Estimates, from a fitted model

Columns: ML-estimated melting point [kelvin]; ML-estimated characteristic Debye temperature [kelvin]; ML-estimated total thermal conductivity [W/(m K)]; ML-estimated indentation hardness [GPa]; ML-estimated bulk modulus B [GPa]
CsYbO2 (R-3m): 1953 276 2.50 4.69 80
SiTe: 1026 222 3.89 2.58 32
Ru2Li3: 1055 341 28.0 2.12 80
IrNi (#51): 1916 381 64 2.28 280
Li2ZrSn3Pt2Se12: 1069 202 1.09 1.76 42
CsDyO2: 2013 299 2.01 4.43 90
Ga0.8694Pb0.1306: 421 187 24.9 1.51 53
Sb1.9V0.1O3: 973 264 1.87 2.63 34
Ag3Mg4KSb3P: 1116 228 0.99 2.26 42
Cu2Ta2O7: 1896 404 3.17 7.8 140
Fe7Nb3S18: 1365 324 4.22 3.40 55
CuH16Pd2C14O2F12: 417 243 1.92 2.05 11
PdSF8: 331 191 1.62 1.67 13
Ru2Mg: 1718 345 19.0 4.81 180
HoMo0.198W0.792O0.006: 1768 198 11.7 3.16 100
EuN6O10 (#7): 481 239 1.99 1.97 21
TiCdP2: 1305 300 6.8 5.6 73
CaKBr3: 916 176 0.98 0.332 18
Ca5Ge6Te6 (#229): 1314 232 2.36 2.89 42
RbCaCr3F12: 1256 402 1.56 4.87 60
ErAs2Pd (#129): 1414 250 10.1 3.14 100
Rb0.25Cs0.75Cl: 889 170 0.70 0.220 18
Zn22Nb: 907 338 43.0 3.06 90
LaSbO4 (#141): 2013 366 5.2 5.1 110